Cs2PtF6 (Fm-3m), O_F defect by ML-r²SCAN with HSE06 band edges (remark: further charges may be stable) -> acceptor level (0/-) above E_v 3.9 eV
MoSi2O7 (P4bm), O vacancy by ML-r²SCAN with HSE06 band edges (remark: further charges may be stable) -> acceptor level (0/-) above E_v 4.2 eV
MgGeN2 (I-42d), C_N defect by ML-HSE06 (remark: further charges may be stable) -> acceptor level (0/-) above E_v 2.0 eV
normal spinel MnGa2O4, O_i defect by ML-DD-RSH-CAM (remark: further charges may be stable) -> acceptor level (0/-) above E_v 3.8 eV